Formula, Space group, Functional, C44 [GPa]
Mg3Zr2Rh2, "R-3m, #166", ML-r2SCAN meta-GGA, 25.8
MnAlRhO6, "P-31c, #163", ML-r2SCAN+U, 148.2
ScPt5, Cmmm, ML-r2SCAN meta-GGA, 102.6
Mn2Be2In5W, "P-62m, #189", ML-r2SCAN meta-GGA, 42.3
CoB8Ir12Pt3, "Imma, #74", ML-r2SCAN meta-GGA, 114.6
NdLuTi2O7, "Ima2, #46", ML-r2SCAN+U, 82.7
ytterbium borate, "C2/c, #15", ML-r2SCAN meta-GGA, 101.5
CsPd3S4, P6/mmm, ML-r2SCAN meta-GGA, 8.6
C5H4N2O5Pb, "P2_1/c, #14", ML-r2SCAN+rVV10, 15.0
TaNbAgF11, "P-1, #2", ML-r2SCAN meta-GGA, 8.1
Ta3Fe6SnSbTe10, P21/m, ML-r2SCAN+rVV10, 20.4
LaCe3FeCo3As8, "I4/mmm, #139", ML-r2SCAN meta-GGA, 53.9
NaFe4Ga8, "I4/mmm, #139", ML-r2SCAN meta-GGA, 42.2
Ni2PdSb6, P-31m, ML-r2SCAN meta-GGA, 60.3
ZrCO4, "I-42m, #121", ML-r2SCAN meta-GGA, 73.5
CaSc6In4CoO22, "P-1, #2", ML-r2SCAN+U, 65.1
LiYGe, "P-62m, #189", ML-r2SCAN meta-GGA, 63.7
Ba15Mg3Al2Pd15, Cmcm, ML-r2SCAN meta-GGA, 13.3
ThMgNi2Ge, "Immm, #71", ML-r2SCAN meta-GGA, 40.8
La4Ga3Si4GePd8, "P6_3/mmc, #194", ML-r2SCAN meta-GGA, 45.8
Ca3PdPt6B2, "R-3m, #166", ML-r2SCAN meta-GGA, 51.1
W2Au3Si, "R-3m, #166", ML-r2SCAN meta-GGA, 52.6
YBe13In3Fe9, "P2_1/m, #11", ML-r2SCAN meta-GGA, 77.0
ZnCrSbRhS8, "Cmc2_1, #36", ML-r2SCAN+rVV10, 15.5